Approximate values from a learned model for known or invented materials (not first-principles results):

monoclinic Mo3InN5 in P21/m, #11; ML-GGA-PBEsol; resistivity at 300 K 70 μΩ cm
monoclinic YPO4 in P21/c, #14, point defect N_O; an ML model of the study of a defect (r2SCAN, against HSE06's band edges) (remark: further charges may be stable); defect's formation energy in mid-gap, under the growth that favours it 1.08 eV
Pn-3m SiC2N4(100) on P63/mmc LiO(10-12), fit 3; ML-r2SCAN+rVV10 with HSE06 band edges; valence offset (film less substrate) -0.26 eV
Ta9AlV3O26 in P-3m1; ML-r²SCAN; bulk modulus 195 GPa
film of rhombohedral Ti5Al2C3(0001) on tetragonal SmSF(001); ML-r2SCAN+rVV10 with HSE06 band edges (remark: this method failed a lab check; 4f levels left out); electron barrier -0.35 eV
orthorhombic Zn10Ti6Sc3Zr in Ama2, #40; ML-r²SCAN; plasma frequency 1.96 eV
orthorhombic TiCrNaO4 in Pmmn, #59; ML-PBE0 (remark: without LO-TO splitting); highest zone-center phonon frequency 753 cm⁻¹
Zr3La in contact with a-HfO2, with 4.5 interfacial O atoms per nm²; ML-r²SCAN (remark: a learned potential made the glass; this method failed a lab check); effective work function 3.37 eV
bilayer Nb2AsSe2; ML-r2SCAN+rVV10 (remark: this method failed a lab check); work of separation 0.400 J/m²
AgNbO3/Ba0.5Sr0.5TiO3 on KTa0.5Sb0.5O3(001); an ML model of a dielectric-dependent hybrid + spin-orbit coupling (remark: this method failed a lab check); electron barrier from the first layer into the second 0.50 eV
rhombohedral ordered ZnTe0.5S0.5 in R3m, #160, point defect Te_Zn, in the growth that favours it most; ML-r2SCAN with HSE06 band edges (remark: further charges may be stable); formation energy with Fermi level in mid gap 2.40 eV
C in P63/mmc, dilute Pr solute; ML-r2SCAN+rVV10; heat of solution from its element 6.98 eV
PbTiO3/BaxSr1−xTiO3 (x = 0.5) heterojunction on K0.5Ag0.5Ta0.75Sb0.25O3(001); an ML model of a dielectric-dependent hybrid + spin-orbit coupling (remark: this method failed a lab check); hole barrier from the first layer into the second 0.82 eV
Sr2GaPaO6 in P21/c; ML-r²SCAN; formation energy -3.24 eV per atom
monoclinic CuVAc2Sr3O9 in P21/c, #14; ML-HSE06; predicted band gap 2.62 eV
In0.375Al0.625P0.9375Sb0.0625/AlxGa1−xAs (x = 0.25) heterojunction on Ge(110); ML-HSE06 + spin-orbit coupling (remark: this method failed a lab check); electron barrier from the first layer into the second 0.13 eV
Fe54Y24Si7B15 metallic glass (at.%); ML-r²SCAN (remark: a learned potential made the glass); density 5.85 g/cm³
Mn in the Ag matrix (T = 800 K); ML-r²SCAN; free energy of segregation to grain boundaries -0.01 eV
a-ZrO2–HfO2–TiO2–Al2O3 (42.9 mol% ZrO2, 35.7 mol% HfO2, 19.4 mol% TiO2, 2 mol% Al2O3); ML-r²SCAN (remark: a learned potential made the glass); static dielectric constant 22.1
GaP/InxAl1−xAs (x = 0.625) heterojunction on In0.5Al0.5As(001); ML-HSE06 + spin-orbit coupling (remark: this method failed a lab check); hole barrier from the first layer into the second 0.11 eV
tetragonal ordered V7FeCSe0.5S9.5 in P-42m, #111; ML-r²SCAN; predicted band gap 0.00 eV
bilayer TaTe2Cl2; ML-r2SCAN+rVV10 (remark: this method failed a lab check); work of separation 0.250 J/m²
HgxCd1−xSe (x = 0.375)/CdxMg1−xSe (x = 0.6875) heterojunction on In0.125Al0.875Sb(001); ML-HSE06 + spin-orbit coupling (remark: this method failed a lab check); electron barrier from the first layer into the second 0.83 eV
Ga78As22 metallic glass (at.%); ML-r2SCAN+D3 (remark: a learned potential made the glass); formation energy -0.46 eV/atom
NiRh4Si2 in R-3m; ML-r²SCAN; plasma frequency 4.98 eV
monoclinic VSn2P4RhO16 in P21/m, #11; ML-r2SCAN+U (remark: without LO-TO splitting); highest zone-center phonon frequency 1231 cm⁻¹
triclinic HfF2 in P-1, #2, (100) slab; ML-r2SCAN+rVV10; ionization potential 4.10 eV
rhombohedral Ag8Er7Ra7AsS23 in R3m, #160; ML-r²SCAN; bulk modulus 57 GPa
Rh3CuAl2 in P4/mmm; ML-r²SCAN; bulk modulus 213 GPa
tetragonal NbYO4 in I41/amd, #141, point defect Vac_O; ML-DD-RSH-CAM (remark: further charges may be stable); transition level above valence band (+1/0) 4.92 eV
a-Ge19P22Se59 (at.%); ML-r2SCAN+rVV10 (remark: a learned potential made the glass); Young's modulus 16.9 GPa
single-layer MoSi2N4 in contact with Ru(10-10); ML-r2SCAN+rVV10; unrelaxed work of separation 0.62 J/m²